According to ML-DFT (r2SCAN), Sc2FeIrGa4 (Amm2) has a lowest of the three principal unscreened plasma energies of 2.5 eV.
According to ML-DFT (r2SCAN), Sr5Mg4Sc (P4/mmm, tetragonal) has a lowest of the three principal unscreened plasma energies of 2.4 eV.
At the ML-DFT (r2SCAN) level, Ru9Au2As (P4/mmm, tetragonal) shows a lowest of the three principal unscreened plasma energies of 3.8 eV.
At the ML-DFT (r2SCAN) level, Pd2Rh2Zn3 (C2/m, monoclinic) shows a lowest of the three principal unscreened plasma energies of 3.7 eV.
According to ML-DFT (r2SCAN), ordered ScCd1.5Zn1.5 (R3m, rhombohedral) has a lowest of the three principal unscreened plasma energies of 4.5 eV.
At the ML-DFT (r2SCAN) level, Y2Sc4GaAl (P-3m1) shows a lowest of the three principal unscreened plasma energies of 1.8 eV.
According to ML-r2SCAN+rVV10, BaGaTiAs3 (R-3m) has a lowest of the three principal unscreened plasma energies of 1.3 eV.
At the ML-DFT (r2SCAN) level, K3Ba13Ta12O43 (P6_3mc, hexagonal) shows a lowest of the three principal unscreened plasma energies of 0.1 eV.
At the ML-DFT (r2SCAN) level, Mg6Pd2Se (Immm, orthorhombic) shows a lowest of the three principal unscreened plasma energies of 3.3 eV.
At the ML-DFT (r2SCAN) level, SrPdZn6 (P4/mmm, tetragonal) shows a lowest of the three principal unscreened plasma energies of 5.2 eV.
At the ML-DFT (r2SCAN) level, Zr12Au3C6SeS2 (P-6m2, hexagonal) shows a lowest of the three principal unscreened plasma energies of 1.8 eV.
According to ML-DFT (r2SCAN), Pd2Ga17 (R-3m, rhombohedral) has a lowest of the three principal unscreened plasma energies of 5.1 eV.
At the ML-DFT (r2SCAN) level, La3AuAl3Ge2 (P-62m, hexagonal) shows a lowest of the three principal unscreened plasma energies of 2.4 eV.
At the ML-DFT (r2SCAN) level, O6AgZn2 (P-62m, hexagonal) shows a lowest of the three principal unscreened plasma energies of 1.3 eV.
According to ML-DFT (r2SCAN), BaZn3 (P6_3/mmc, hexagonal) has a lowest of the three principal unscreened plasma energies of 3.0 eV.
According to ML-DFT (r2SCAN), YCoPd4Zn2 (R-3m) has a lowest of the three principal unscreened plasma energies of 2.9 eV.
At the ML-DFT (r2SCAN) level, Y6Hf5Ta5Ag2Ir6 (Pmmm, orthorhombic) shows a lowest of the three principal unscreened plasma energies of 1.6 eV.
According to ML-DFT (r2SCAN), Mg3TiPt12 (P4/mmm, tetragonal) has a lowest of the three principal unscreened plasma energies of 3.9 eV.
According to ML-r2SCAN+rVV10, Nb2IrTa6 (R-3) has a lowest of the three principal unscreened plasma energies of 4.3 eV.
At the ML-DFT (r2SCAN) level, La2Ni4InGe3 (P-4m2, tetragonal) shows a lowest of the three principal unscreened plasma energies of 3.2 eV.
According to ML-DFT (r2SCAN), La3Mg2Ga3 (P-62m, hexagonal) has a lowest of the three principal unscreened plasma energies of 1.8 eV.
At the ML-DFT (r2SCAN) level, FeNi8 (I4/mmm) shows a lowest of the three principal unscreened plasma energies of 6.5 eV.
At the ML-DFT (r2SCAN) level, LaSi4Ni10Te2Rh4 (P4mm, tetragonal) shows a lowest of the three principal unscreened plasma energies of 1.7 eV.
At the ML-DFT (r2SCAN) level, Hg6CuPt2 (P-3m1, trigonal) shows a lowest of the three principal unscreened plasma energies of 5.6 eV.
According to ML-DFT (r2SCAN), LaBeNi2Ge2 (P-3m1) has a lowest of the three principal unscreened plasma energies of 3.5 eV.
According to ML-DFT (r2SCAN), Pt2AuZn2 (P4/mbm, tetragonal) has a lowest of the three principal unscreened plasma energies of 5.9 eV.
At the ML-DFT (r2SCAN) level, SrMg9Ir3 (C2/m) shows a lowest of the three principal unscreened plasma energies of 3.4 eV.
According to ML-DFT (r2SCAN), Y3ScMg6 (P2_1/m, monoclinic) has a lowest of the three principal unscreened plasma energies of 2.2 eV.
According to ML-DFT (r2SCAN), GaY2Ni2B2N3 (I4/mmm) has a lowest of the three principal unscreened plasma energies of 2.8 eV.
At the ML-r2SCAN+rVV10 level, CuMgTe2 (R3m, rhombohedral) shows a lowest of the three principal unscreened plasma energies of 2.9 eV.
At the ML-DFT (r2SCAN) level, Hf2Mn3Ga (P1) shows a lowest of the three principal unscreened plasma energies of 1.6 eV.
At the ML-DFT (r2SCAN) level, Rh2TiAl (I4/mmm, tetragonal) shows a lowest of the three principal unscreened plasma energies of 1.7 eV.